Formula	Space group	System	Method	Energy cost of swapping two nearby atoms [eV]
YGeSbO5	Pbca	pair of Y_Sb and Sb_Y antisite defects, charge: 0	ML-r2SCAN	1.39
Sr2Y3TaW2O13	P2_1/m	pair of Ta_W and W_Ta antisite defects, charge: 0	ML-r2SCAN+U	-0.12
Mn3TeS4	I-42m	pair of Mn_Te and Te_Mn antisite defects, charge: 0	ML-r2SCAN	1.75
Bi12HfO20	I23	pair of Bi_Hf and Hf_Bi antisite defects, charge: 0	ML-r2SCAN	1.06
Chevrel-phase SnMo6S8	-	pair of Mo_Sn and Sn_Mo antisite defects, charge: 0	ML-r2SCAN	3.07
SmIr2Ge2	P4/nmm	Ge and Ir on each other's sites, charge: 0	ML-r2SCAN	1.70
Ti8MoBi2	C2/m	Mo and Ti on each other's sites, charge: 0	ML-r2SCAN	-0.06
CaVN2	P4/nmm	pair of Ca_N and N_Ca antisite defects, charge: 0	ML-r2SCAN	7.48
CeY2SnGe2S3	I4/mmm	pair of S_Y and Y_S antisite defects, charge: 0	ML-r2SCAN+rVV10	5.88
neodymium indium sulfide (NdInS3)	Pnma	In–Nd antisite pair, charge: 0	ML-r2SCAN	1.75
InN (indium nitride)	P6_3mc	pair of N_In and In_N antisite defects, charge: 0	ML-r2SCAN+rVV10	8.16
Nb4SnC2S	P-6m2	Nb and C on each other's sites, charge: 0	ML-r2SCAN	6.22
Ca2ZrO4	Pbam	pair of Ca_Zr and Zr_Ca antisite defects, charge: 0	ML-r2SCAN	1.27
FeNi	P4/mmm	pair of Fe_Ni and Ni_Fe antisite defects, charge: 0	ML-r2SCAN	0.52
RbRhNp2S4	Cmcm	Rh and Np on each other's sites, charge: 0	ML-r2SCAN	2.63
Ba4Ir3C5	C2/m	C and Ir on each other's sites, charge: 0	ML-r2SCAN	2.71
Ca2MgMnGe2	Fm-3	Mg and Ca on each other's sites, charge: 0	ML-r2SCAN	1.02
CaGe7S8	R3m	pair of Ge_Ca and Ca_Ge antisite defects, charge: 0	ML-r2SCAN+rVV10	0.19
Ba3Sr3Pd4	P4/mmm	Sr and Pd on each other's sites, charge: 0	ML-r2SCAN	2.25
MnFeCoGa	Pmmm	pair of Co_Ga and Ga_Co antisite defects, charge: 0	ML-r2SCAN	0.39
ScAu2	I4/mmm	pair of Au_Sc and Sc_Au antisite defects, charge: 0	ML-r2SCAN	3.01
Sc3BS2	P63/mmc	B and Sc on each other's sites, charge: 0	ML-r2SCAN	7.82
NbO (niobium monoxide)	Fm-3m	pair of O_Nb and Nb_O antisite defects, charge: 0	ML-r2SCAN	6.21
SiP2O7 (silicon pyrophosphate)	C2	pair of P_Si and Si_P antisite defects, charge: 0	ML-r2SCAN	2.35